Source of all values: a machine-learned model estimating the named method's output, not calculations or measurements. Some random noise has been added.

The estimated DFT-HSE06 association energy (isolated defects minus complex) for neutral defects for the As-P pair (As(F)–P(F)) in fluorite calcium difluoride is about 3.7 eV.
For the first-neighbour pair formed by the aluminum-on-Te substitution and an added cobalt atom on top of the layer in monolayer MoTe$_2$ (remark: all defects neutral), the pairwise binding energy at the estimated DFT-HSE06 level of theory is 1.03 eV.
Estimated DFT-HSE06 | the vacancy–B complex (v(S)–B(W)) in 2H-S2W | association energy for neutral defects (positive if bound) | 1.24 eV
Estimated DFT-HSE06 puts the binding energy (positive if they attract) (between neutral defects) for the Bi_Hf–N_O center in zircon-type hafnium silicate at 4.3 eV.
Our estimated DFT-HSE06 estimate of the complex binding energy (neutral pair from neutral constituents, isolated defects minus complex) for the V_N-Mn_i associate in h-BN is 3.8 eV.
Here the complex binding energy (isolated defects minus complex) for neutral defects for a vacancy of Al next to interstitial S in α-Al2O3 (R-3c) is given by estimated DFT-HSE06 as 8.6 eV.
In the estimated DFT-HSE06 description of the Cl_{O}–Pd_{Sc} pair in cubic scandium oxide (Ia-3), the E_bind for neutral defects (energy released on pairing) is 1.95 eV.
The entry for a complex of O-site H and Si-site Sn (HO–SnSi) in zircon-type ZrSiO4 records the estimated DFT-HSE06 pairing energy (neutral pair from neutral constituents, > 0 is attractive) as about 1.59 eV.
